Approximate values: calculated results with some random noise added.

The predicted metastable transition level above valence band (-4/-5) for the N_O–Ti_Hf center in HfO2 (hafnia) (No. 29), using approximate DFT (r2SCAN), is about 5.40 eV.
Checked the approximate hybrid DFT (HSE06) transition level above valence band (+1/0) for Sr on La's site next to interstitial H in hexagonal La2O3 (P-3m1) (remark: the host may rearrange around Sr_La–H_i(+1)) and got about 1.0 eV.
With exchange and correlation described by approximate DFT (r2SCAN), the shift of the band offsets (Si0.75Ge0.25 less Si) for Sn_Ge or Sn_Si at the Si0.75Ge0.25/Si(001) interface (1.69×10¹⁴ atoms/cm²) (remark: the alloy is an ordered stand-in) is 0.02 eV.
Approximate HSE06 + SOC predicts the hole barrier from the first layer into the second for Zn0.375Mg0.625S/ZnS on Zn0.375Mg0.625S(001) to be about -0.60 eV.
Property: conduction offset (film less substrate); system: I4/mmm Sr4P2O(110) on R3m CsGeI3(11-20); approximate r²SCAN+rVV10 with HSE06 band edges value: 1.54 eV.
Here the hole barrier from the lower sheet into the upper for the HfSSe/Sb2Te3 vdW heterojunction (remark: this method failed a lab check: barrier for holes) is given by approximate r²SCAN+rVV10 with HSE06 band edges as 1.51 eV.
What does approximate hybrid DFT (HSE06) give for the segregation energy (from the interior of Si) of C_Ge or C_Si at the Si0.5Ge0.5/Si(111) interface (1.95×10¹⁴ atoms/cm²) (remark: the alloy is an ordered stand-in)? -0.06 eV.
